Surrogate-model predictions

crystal; functional; remark; result
Cu3Au (100) on an YNi2 (111) substrate; estimated r²SCAN+rVV10; -; work of separation per unit area 3.49 J/m^2
IrO2 (110) on a Ti3AlC (100) substrate; estimated r²SCAN+rVV10; -; work of separation per unit area 4.79 J/m^2
I4/mcm Hf2Ge(112) on Fd-3m YPt2(111); estimated r²SCAN+rVV10; -; work of separation per unit area 4.31 J/m^2
δ-NbN (100) on a Cd (0001) substrate; estimated r²SCAN+rVV10; -; work of separation per unit area 1.01 J/m^2
hexagonal La (0001) on a tetragonal MoO2 (101) substrate; estimated r²SCAN+rVV10; -; work of separation per unit area 3.12 J/m^2
Au (110) on a Ti2O (10-10) substrate; estimated r²SCAN+rVV10; -; work of separation per unit area 4 J/m^2
Pm-3m AuZn(111) on Fm-3m Li2O(111); estimated r²SCAN+rVV10; this method failed a lab check: work of separation; work of separation per unit area 0.78 J/m^2
Rh (111)/C-terminated antiperovskite-structured Ti3AlC (111) interface; estimated r²SCAN+rVV10; this method has passed no lab check, and failed one on pairs that react; interface separation energy 5.38 J/m^2
PtCoO2 (0001) on a Ta2B (211) substrate; estimated r²SCAN+rVV10; -; work of separation per unit area 6.84 J/m^2
Cu (001)/anti-CdI2-structured Ta2C (01−12) interface; estimated r²SCAN+rVV10; this method has passed no lab check, and failed one on pairs that react; interface separation energy 3.5 J/m^2
P-3m1 ZrTe2(0001) on R-3m Y2C(0001); estimated r²SCAN+rVV10; -; work of separation per unit area 1.84 J/m^2
Bi2In4S9 (100) on a BeTe (100) substrate; estimated r²SCAN+rVV10; -; work of separation per unit area 0.55 J/m^2
Bi2Ir2O7 (111) on a Co2B (110) substrate; estimated r²SCAN+rVV10; -; work of separation per unit area 3.22 J/m^2
Ru (10-11) on a NbTe4 (110) substrate; estimated r²SCAN+rVV10; -; work of separation per unit area 2.36 J/m^2
Fe3Al (110) on a HfTe2 (0001) substrate; estimated r²SCAN+rVV10; -; work of separation per unit area 0.85 J/m^2
Hf5Te4 (110) on a HfB12 (100) substrate; estimated r²SCAN+rVV10; -; work of separation per unit area 1.97 J/m^2
TiGe2 (010) on a Mg (0001) substrate; estimated r²SCAN+rVV10; -; work of separation per unit area 1.43 J/m^2
Ca (111)/wurtzite-structured AlN (10−10) interface; estimated r²SCAN+rVV10; this method failed its lab check; interface separation energy 1.76 J/m^2
bcc W (110) on a NdMg2 (110) substrate; estimated r²SCAN+rVV10; -; work of separation per unit area 3.08 J/m^2
Fm-3m ZrO2(111) on 6H SiC(0001)A; estimated r²SCAN+rVV10; -; work of separation per unit area 3.32 J/m^2
NbGe2 (10-11) on an YGa2 (11-20) substrate; estimated r²SCAN+rVV10; -; work of separation per unit area 2.36 J/m^2
P4/mbm KAlF4(102) on C2/m As2Te3(100); estimated r²SCAN+rVV10; -; work of separation per unit area 0.17 J/m^2
ZrS (001) on a Mo2C (111) substrate; estimated r²SCAN+rVV10; -; work of separation per unit area 2.08 J/m^2
P4/mmm SrNb4O6(001) on P41212 Ti5Si4(001); estimated r²SCAN+rVV10; -; work of separation per unit area 1.87 J/m^2